Surrogate-model predictions

4H-SiC, substitutional Sc on the C sublattice next to Si substituting for C by estimated HSE06 → binding energy of the 0 complex 0.4 eV
diamond cubic Si (Fd-3m), Cu interstitial immediately neighbouring a single C interstitial by ML-estimated HSE06 → binding energy (positive if they attract) (C_i(-1) + Cu_i(+1) → C_i–Cu_i(0)) 1.38 eV
monoclinic HfO2, Al_Hf-Cr_i complex by ML-HSE06 → Fermi-level-dependent binding energy at the conduction band's bottom 0.14 eV
α-GaN, In_Ga-V_N complex by ML-estimated HSE06 → E_B (neutral) 0.75 eV
zinc-blende GaAs (F-43m), complex of As replacing a Ga atom and a F atom occupying an As site by ML-HSE06 → neutral-state association energy 2.06 eV
β-Ga2O3, Zr in place of one Ga atom paired with a Li interstitial by estimated HSE06 → stabilization energy of the pair in Zr_Ga(+1) + Li_i(+1) → Zr_Ga–Li_i(+2) -0.39 eV